Machine-learning estimates, not calculations

P63/mmc Cd(0001) on Fm-3m Na2S(110) by surrogate r2SCAN+rVV10 (remark: this method failed a lab check: work of separation) -> ideal work of separation (W_sep) 0.5 J/m2
Pnnm platinum digermanide (010) on P6₃/mmc osmium(10-11) by surrogate r2SCAN+rVV10 -> ideal work of separation (W_sep) 3.74 J/m2
Pm-3n V₃Ge(100) on Pnma nickel monosilicide (001) by surrogate r2SCAN+rVV10 -> ideal work of separation (W_sep) 3.49 J/m2
I4/mmm hafnium dihydride (112) on P4₁32 Nb₃Al₂C(100) by surrogate r2SCAN+rVV10 -> ideal work of separation (W_sep) 2.99 J/m2
C2/m niobium diarsenide (10-1) on R-3m thallium(I) oxide (0001) by surrogate r2SCAN+rVV10 (remark: this method failed a lab check: work of separation) -> ideal work of separation (W_sep) 0.6 J/m2
Pa-3 PdSb2(111) on P6422 TaSi2(0001) by surrogate r2SCAN+rVV10 -> ideal work of separation (W_sep) 3.01 J/m2
I-42d copper gallium diselenide (110) on Fm-3m rubidium hexachloroplatinate (110) by surrogate r2SCAN+rVV10 -> ideal work of separation (W_sep) 0.2 J/m2
R-3m KNdTe2(10-14) on P-43m Cu3TaSe4(110) by surrogate r2SCAN+rVV10 -> ideal work of separation (W_sep) 0.65 J/m2
R-3m PtTe(0001) on I4/mcm TlInSe2(100) by surrogate r2SCAN+rVV10 (remark: this method failed a lab check: work of separation) -> ideal work of separation (W_sep) 0.34 J/m2
Fm-3m germanium telluride (110) on I4/mmm lead tetrafluoride (001) by surrogate r2SCAN+rVV10 -> ideal work of separation (W_sep) 1.4 J/m2
P6₃/mmc rhodium monotelluride (10-10) on Pm-3m potassium magnesium hydride (110) by surrogate r2SCAN+rVV10 (remark: this method failed a lab check: work of separation) -> ideal work of separation (W_sep) 1.2 J/m2
Pm-3m NdCd(111) on Fm-3m potassium bromide (100) by surrogate r2SCAN+rVV10 (remark: this method failed a lab check: work of separation) -> ideal work of separation (W_sep) 0.42 J/m2
iridium(001) on top of sodium chloride (110) by surrogate r2SCAN+rVV10 (remark: this method failed a lab check: a work of adhesion's change between two substrates) -> separation work 0.81 J/m2
4H silicon carbide (10-10) on I4/mmm Ba₂HfS₄(001) by surrogate r2SCAN+rVV10 -> ideal work of separation (W_sep) 1.13 J/m2
I-42d copper indium telluride (001) on Pa-3 MgSe₂(100) by surrogate r2SCAN+rVV10 -> ideal work of separation (W_sep) 0.42 J/m2
Au(111) on HfO2(001) (tetragonal zirconia structure) by surrogate r2SCAN+rVV10 (remark: this method failed a lab check: a work of adhesion's change between two substrates) -> separation work 0.61 J/m2
R-3m Pt3Te4(0001) on Fm-3m HfO2(110) by surrogate r2SCAN+rVV10 (remark: this method failed a lab check: work of separation) -> ideal work of separation (W_sep) 0.62 J/m2
Pm-3m TiTc(100) on P6/mmm YGa₂(0001) by surrogate r2SCAN+rVV10 -> ideal work of separation (W_sep) 3.59 J/m2
Im-3m W(110) on P-43m Cu3VSe4(100) by surrogate r2SCAN+rVV10 (remark: this method failed a lab check: work of separation) -> ideal work of separation (W_sep) 1.7 J/m2
I4/mcm W5Si3(110) on C2/m NbAs2(001) by surrogate r2SCAN+rVV10 -> ideal work of separation (W_sep) 3.7 J/m2
Fm-3m gold(110) on Pca2₁ hafnium oxide (110) by surrogate r2SCAN+rVV10 (remark: this method failed a lab check: work of separation) -> ideal work of separation (W_sep) 1.17 J/m2
P-3m1 Ge₂As₂Te₅(0001) on R-3m NaHoS₂(0001) by surrogate r2SCAN+rVV10 -> ideal work of separation (W_sep) 0.32 J/m2
Fd-3m NdMg2(100) on Fd-3m Ti2C(100) by surrogate r2SCAN+rVV10 -> ideal work of separation (W_sep) 2.33 J/m2
Pm-3m TiRe(110) on Fm-3m RbI(110) by surrogate r2SCAN+rVV10 (remark: this method failed a lab check: work of separation) -> ideal work of separation (W_sep) 0.69 J/m2